Surrogate-model predictions

Crystal; Method; Remark; Interface separation energy [J/m^2]
P4/mbm Nb3B2(100) on top of P6_3/mmc TiSe(10-10); ML-estimated r2SCAN+rVV10; -; 2.25
Im-3m W(100) on top of I4_1/amd ZrSiO4(110); ML-estimated r2SCAN+rVV10; this method failed a lab check: work of separation; 1.88